formula, symmetry, case, theory, remark, result
BaSc2(SeO3)4, No. 2, -, ML-r2SCANh, without LO-TO splitting, highest zone-center phonon frequency 899 cm⁻¹
Ni3Sn4 on ZnO(0001), -, -, ML-r2SCAN with HSE06 band edges, this method failed a lab check, electron barrier -0.07 eV
CdGaON, No. 29, C_N, ML-HSE, further charges may be stable, transition level above valence band (0/-1) 1.25 eV
Zr2Rh, No. 139, "Rh–Zr antisite pair, charge: 0", ML-r²SCAN, -, energy to exchange two nearby atoms 2.36 eV
Rb2SmYO4, No. 2, -, ML-r²SCAN, -, shear modulus 47.3 GPa
YMg3In3Pd23, No. 123, -, ML-r²SCAN, -, mean linear thermal expansion at 300 K 13.3 ppm/K
"ZnTe/GaAsSb (81.25% Sb) heterojunction, coherently strained to (001)-oriented ZnTe", -, -, ML-HSE06 with spin–orbit coupling, this method failed a lab check, hole barrier from the first layer into the second -0.67 eV
"SiGe (43.75% Ge)/ZnMgS (6.25% Zn) heterojunction, coherently strained to (110)-oriented Si0.75Ge0.25", -, -, ML-HSE06 with spin–orbit coupling, this method failed a lab check, hole barrier from the first layer into the second 2.42 eV
Sn(100) on Ta3N5(011) (pseudobrookite structure), -, -, ML-r2SCAN+rVV10, this method failed a lab check, work of separation 0.77 J/m²
Cd3SbBr2Cl, No. 6, -, ML-HSE, -, predicted band gap 1.28 eV
Zn3CdTe4, P-43m, "neutral Te vacancy, Te-rich", ML-r2SCAN+rVV10, -, formation energy 3.09 eV
body-centered cubic molybdenum, -, La at infinite dilution, ML-r²SCAN, -, heat of solution from its element 3.39 eV